Values estimated by a neural network for possibly hypothetical materials (not simulated directly)

Task: estimate the ML-r²SCAN result for Zr18Si6BiP2 (space group Pmn21).
Answer: E_form -0.83 eV atom⁻¹

Q: What does ML-r²SCAN give for ZrRuGaN (space group P-3m1)?
A: The E_form is -0.85 eV atom⁻¹.

Q: What does ML-r2SCAN+rVV10 give for Na3Ba2SrBiSb2 (space group Amm2)?
A: The E_form is -1.01 eV atom⁻¹.

Q: What does ML-r2SCAN+rVV10 give for Ba2Cu2SnSb4 (space group P-62m)?
A: The E_form is -0.53 eV atom⁻¹.

Q: What does ML-r²SCAN give for Sc3ZnB7 (space group Cmcm)?
A: The E_form is -0.68 eV atom⁻¹.

Task: estimate the ML-r²SCAN result for Li2V4O11 (space group C2).
Answer: E_form -2.48 eV atom⁻¹

Q: What does ML-r²SCAN give for Co4Be2GeSi (space group P4/mmm)?
A: The E_form is -0.31 eV atom⁻¹.

Task: estimate the ML-r2SCAN+rVV10 result for La2GeTe (space group R-3m).
Answer: E_form -1.50 eV atom⁻¹

Q: What does ML-HSE06 give for KTlRe2O8 (space group P1)?
A: The E_form is -1.70 eV atom⁻¹.

Q: What does ML-r²SCAN give for Rh7FeCo16Si8 (space group Fm-3m)?
A: The E_form is -0.42 eV atom⁻¹.

Task: estimate the ML-r2SCAN+rVV10 result for AgNpBr5 (space group C2/c).
Answer: E_form -1.24 eV atom⁻¹

Task: estimate the ML-r²SCAN result for LiIr2As2 (space group P-1).
Answer: E_form -0.41 eV atom⁻¹